a-Si0.6Ca0.4O1.6/InP interface by ML-r²SCAN with hybrid band edges (remark: a learned potential made the glass; this method failed a lab check) → conduction band offset (insulator relative to the semiconductor) 3.58 eV
a-Sc0.5Si0.5N1.17/GaN interface by ML-r²SCAN with hybrid band edges (remark: a learned potential made the glass; this method failed a lab check) → conduction band offset (insulator relative to the semiconductor) 1.10 eV
amorphous Be0.6N0.4O1.2 on 4H-SiC by ML-r²SCAN with hybrid band edges (remark: a learned potential made the glass; this method failed a lab check) → conduction band offset (insulator relative to the semiconductor) 1.25 eV
amorphous Hf0.9Al0.1O1.19N0.51 on 3C-SiC by ML-r²SCAN with hybrid band edges (remark: a learned potential made the glass; this method failed a lab check) → conduction band offset (insulator relative to the semiconductor) 1.79 eV
a-Nb0.8Hf0.2O2.4/4H-SiC interface by ML-r²SCAN with hybrid band edges (remark: a learned potential made the glass; this method failed a lab check) → conduction band offset (insulator relative to the semiconductor) -0.13 eV
a-Sc0.8Ti0.2O1.6/In2AsP interface by ML-r²SCAN with hybrid band edges (remark: a learned potential made the glass; this method failed a lab check) → conduction band offset (insulator relative to the semiconductor) 2.56 eV
a-Hf0.8Ga0.2O1.9/InP interface by ML-r²SCAN with hybrid band edges (remark: a learned potential made the glass; this method failed a lab check) → conduction band offset (insulator relative to the semiconductor) 2.44 eV
a-Sn0.6Ta0.4O2.2/ML MoTe2 interface by ML-r²SCAN with hybrid band edges (remark: a learned potential made the glass; this method failed a lab check) → conduction band offset (insulator relative to the semiconductor) -0.44 eV
a-Al0.6Be0.4O1.3/Si interface by ML-r²SCAN with hybrid band edges (remark: a learned potential made the glass; this method failed a lab check) → conduction band offset (insulator relative to the semiconductor) 1.95 eV
a-B0.7Sc0.3O0.91N0.39/Si interface by ML-r²SCAN with hybrid band edges (remark: a learned potential made the glass; this method failed a lab check) → conduction band offset (insulator relative to the semiconductor) 2.30 eV
a-Sm0.7B0.3O1.5/InP interface by ML-r²SCAN with hybrid band edges (remark: a learned potential made the glass; this method failed a lab check; 4f levels left out) → conduction band offset (insulator relative to the semiconductor) 2.77 eV
a-Lu0.5Y0.5O1.09N0.27/4H-SiC interface by ML-r²SCAN with hybrid band edges (remark: a learned potential made the glass; this method failed a lab check) → conduction band offset (insulator relative to the semiconductor) -0.15 eV
a-Hf0.9Si0.1O2/ML MoS2 interface by ML-r²SCAN with hybrid band edges (remark: a learned potential made the glass; this method failed a lab check) → conduction band offset (insulator relative to the semiconductor) 2.35 eV
amorphous Sc0.8Y0.2O1.5 on InAs by ML-r²SCAN with hybrid band edges (remark: a learned potential made the glass; this method failed a lab check) → conduction band offset (insulator relative to the semiconductor) 3.35 eV
a-Y0.8Zr0.2O1.6/4H-SiC interface by ML-r²SCAN with hybrid band edges (remark: a learned potential made the glass; this method failed a lab check) → conduction band offset (insulator relative to the semiconductor) 0.07 eV
a-Be0.6Zr0.4O1.4/Si interface by ML-r²SCAN with hybrid band edges (remark: a learned potential made the glass; this method failed a lab check) → conduction band offset (insulator relative to the semiconductor) 1.65 eV
a-Sn0.5Zr0.5O1.71N0.19/4H-SiC interface by ML-r²SCAN with hybrid band edges (remark: a learned potential made the glass; this method failed a lab check) → conduction band offset (insulator relative to the semiconductor) -0.88 eV
a-Dy0.7Ga0.3O0.91N0.39/4H-SiC interface by ML-r²SCAN with hybrid band edges (remark: a learned potential made the glass; this method failed a lab check; 4f levels left out) → conduction band offset (insulator relative to the semiconductor) -0.34 eV
a-Al0.8Ca0.2O1.4/SiGe3 interface by ML-r²SCAN with hybrid band edges (remark: a learned potential made the glass; this method failed a lab check) → conduction band offset (insulator relative to the semiconductor) 2.48 eV
a-Al0.9La0.1O0.91P0.39/GaN interface by ML-r²SCAN with hybrid band edges (remark: a learned potential made the glass; this method failed a lab check) → conduction band offset (insulator relative to the semiconductor) 2.03 eV
amorphous Ga0.8Sc0.2O1.5 on In2AsP by ML-r²SCAN with hybrid band edges (remark: a learned potential made the glass; this method failed a lab check) → conduction band offset (insulator relative to the semiconductor) 1.33 eV
a-Sc0.9Hf0.1O1.55/GaN interface by ML-r²SCAN with hybrid band edges (remark: a learned potential made the glass; this method failed a lab check) → conduction band offset (insulator relative to the semiconductor) 1.70 eV
a-Si0.6Mg0.4O1.6/4H-SiC interface by ML-r²SCAN with hybrid band edges (remark: a learned potential made the glass; this method failed a lab check) → conduction band offset (insulator relative to the semiconductor) 2.07 eV
a-Er0.7Si0.3O1.65/4H-SiC interface by ML-r²SCAN with hybrid band edges (remark: a learned potential made the glass; this method failed a lab check; 4f levels left out) → conduction band offset (insulator relative to the semiconductor) 1.04 eV